Formula & Symmetry & Case & Functional & E$_{form}$ [eV] \\
\hline
Sr$_3$ScInSb$_4$ & P2$_1$2$_1$2$_1$, #19 & neutral Sb monovacancy, Sb-rich & ML-r2SCAN+rVV10 & 2.56 \\
Er$_8$Os$_5$Mn$_3$ & Pm$\bar{3}$m, #221 & neutral Os monovacancy, Os-rich & ML-DFT-r2SCAN & 0.38 \\
Cu$_2$InBS$_4$ & I$\bar{4}$, #82 & neutral In monovacancy, In-rich & ML-DFT-r2SCAN & 2.76 \\
LiMg$_{23}$MnMo$_7$N$_{32}$ & Cm, #8 & neutral N monovacancy, N-rich & ML-DFT-r2SCAN & 0.84 \\